Neural-network predictions for materials that may not exist (not first-principles results):

Ga3WN5 (P3m1), neutral Ga vacancy, Ga-rich by ML-r2SCAN → formation energy 4.13 eV
Co4Si3 (R-3, #148), neutral vacant cobalt site (Va_Co), Co-rich chemical potentials by ML-r2SCAN → formation energy 0.66 eV
Ra4GeN4 (P2_1/c, #14), neutral vacant nitrogen site (Va_N), N-rich chemical potentials by ML-r2SCAN → formation energy 0.95 eV
Mg15V (P-6m2, #187), neutral vacant magnesium site (Va_Mg), Mg-rich chemical potentials by ML-r2SCAN → formation energy 0.64 eV
UNCl (P4/nmm, #129), neutral vacant chlorine site (Va_Cl), Cl-rich chemical potentials by ML-r2SCAN+rVV10 → formation energy 3.95 eV
YNb3N6 (P2_1/m, #11), neutral vacant nitrogen site (Va_N), N-rich chemical potentials by ML-r2SCAN → formation energy -0.04 eV
Ba5HgTa24O66 (P321), neutral O vacancy, O-rich by ML-r2SCAN → formation energy 2.73 eV
Ta4B3N (Pm-3m, #221), neutral vacant nitrogen site (Va_N), N-rich chemical potentials by ML-r2SCAN → formation energy 1.95 eV